Estimates for ideal, clean interfaces

Crystal; Theory; Remark; Work of separation W_sep [J/m²]
film of Al (100) (Fm-3m) on MgAl2O4 (100) (Fd-3m); surrogate r²SCAN+rVV10; this method failed a lab check: work of separation; 1.85